Predictions of a model fitted to DFT:

At the ML-DFT (r2SCAN) level, Ag2PbS3 in Cmc21 (at 300 K) shows a % of heat-carrying phonon scattering from 4ph processes of 34.4.
At the ML-DFT (r2SCAN) level, rhombohedral O6 Ra3 Ru1 in R-3, #148 (300 K) shows a median MFP of heat-carrying phonons of 28.3 nm.
At the ML-r2SCAN+rVV10 and r2SCAN level, orthorhombic Al3 As1 P2 in Cmc2_1, #36 shows a highest polar longitudinal optical phonon frequency of 487 cm⁻¹.
According to ML-DFT (r2SCAN), orthorhombic As1 Te3 Y4 in Cmmm, #65 has a ρ0 × λ of 25.5 ×10⁻¹⁶ Ω m².
At the ML-DFT (r2SCAN) level, hexagonal Al2 Ca1 O7 Zn3 in P6_3mc, #186 shows a cohesive energy of 5.07 eV/atom.
At the ML-DFT (r2SCAN) level, orthorhombic ordered CaGe0.5Si0.5 in Amm2, #38 shows a visible light transmittance of a 10 nm film of 33.2 %.
According to ML-DFT (r2SCAN), monoclinic Ca3 In1 S8 Tl1 in P2_1/m, #11 has a theoretical density of 3.82 g cm⁻³.
At the ML-DFT (r2SCAN) level, V3Ag2 in I4/mmm shows a wavelength of the reflectance dip of 492 nm.
At the ML-DFT (r2SCAN) level, orthorhombic Cr1 N1 Ni1 in Pnma, #62 shows a phonon cut-off frequency ν_max of 670 cm⁻¹.
At the ML-DFT (r2SCAN) level, cubic Pd3 Te2 in I4_132, #214 shows an absorptive part of the interband relative permittivity at 0.5 eV of 84.
According to ML-r2SCAN+rVV10, monoclinic N1 S1 Sr6 V2 in P2_1/c, #14 has a mean atomic volume of 31.8 Å³ per atom.
At the ML-HSE06 + SOC level, the InxGa1−xP (x = 0.625)–Hg0.0625Mg0.9375S0.8125Te0.1875 heterointerface, coherently strained to (001)-oriented ZnSe0.5625Te0.4375 shows an estimated band gap Eg of the second layer of 2.88 eV.